SrIrInGa intermetallic in R3m | ML-r²SCAN | width of hyperbolic range: 0.00 eV
Ti2AgAl in P1 | ML-r²SCAN | width of hyperbolic range: 0.00 eV